{"formula": "Sm4GaSi7Ru8", "sg": "P21/m", "xc": "ML-r2SCAN", "plasma energy ħω_p [eV]": 2.74}
{"formula": "Ca5Zn2Ga", "sg": "I4/mcm, tetragonal", "xc": "ML-r2SCAN", "plasma energy ħω_p [eV]": 2.63}
{"formula": "Co3CuSb12", "sg": "R-3, rhombohedral", "xc": "ML-r2SCAN", "plasma energy ħω_p [eV]": 2.12}
{"formula": "Rh8B2Ti", "sg": "C2/m, monoclinic", "xc": "ML-r2SCAN", "plasma energy ħω_p [eV]": 3.31}
{"formula": "Sc2ZrFe9", "sg": "R-3m", "xc": "ML-r2SCAN", "plasma energy ħω_p [eV]": 3.17}
{"formula": "MnCo4Bi6", "sg": "Cm, monoclinic", "xc": "ML-r2SCAN", "plasma energy ħω_p [eV]": 2.47}
{"formula": "Pd12CuAl3", "sg": "P4/mmm, tetragonal", "xc": "ML-r2SCAN", "plasma energy ħω_p [eV]": 4.47}
{"formula": "LaMg4S5", "sg": "I4/mmm, tetragonal", "xc": "ML-r2SCAN", "plasma energy ħω_p [eV]": 2.55}
{"formula": "Zr6RhGe2", "sg": "P-62m, hexagonal", "xc": "ML-r2SCAN", "plasma energy ħω_p [eV]": 3.40}
{"formula": "La2U3Ga5AgRu", "sg": "R-3m", "xc": "ML-r2SCAN", "plasma energy ħω_p [eV]": 1.83}
{"formula": "Zr6Ge2Si", "sg": "P-62m, hexagonal", "xc": "ML-r2SCAN", "plasma energy ħω_p [eV]": 2.78}
{"formula": "SrBi2MgRh4", "sg": "R-3m, rhombohedral", "xc": "ML-r2SCAN", "plasma energy ħω_p [eV]": 3.46}
{"formula": "SrInGa11", "sg": "C2/m, monoclinic", "xc": "ML-r2SCAN", "plasma energy ħω_p [eV]": 6.23}
{"formula": "BRh3", "sg": "I4/mmm, tetragonal", "xc": "ML-r2SCAN", "plasma energy ħω_p [eV]": 4.51}
{"formula": "VRe9Zn2", "sg": "P4/mmm", "xc": "ML-r2SCAN", "plasma energy ħω_p [eV]": 4.08}
{"formula": "Nd7SiS5", "sg": "I-4m2, tetragonal", "xc": "ML-r2SCAN", "plasma energy ħω_p [eV]": 2.84}